compound  symmetry  case  functional  remark  ionisation energy [eV]
BaTiTeO6  P312  (0001) surface  ML-r²SCAN  -  4.58
Ti3Zn6Bi2Mo3O24  P312  (2-1-12) surface  ML-r²SCAN  -  6.84
NdMgAsO  P4/nmm  (102) surface  ML-r²SCAN  4f levels left out  3.86
Na3PO4 (trisodium phosphate)  P-43n  (211) surface  ML-r²SCAN  -  4.62
MgGeO3 (magnesium metagermanate)  R-3  (01-12) surface  ML-r²SCAN  -  6.67
CeGdH4S  P1  (10-1) surface  ML-r²SCAN  -  3.56
Ni2CoO4  P4_122  (001) surface  ML-r²SCAN  -  5.28
Na2CuSb  Cmcm  (100) surface  ML-r2SCAN+rVV10  -  2.55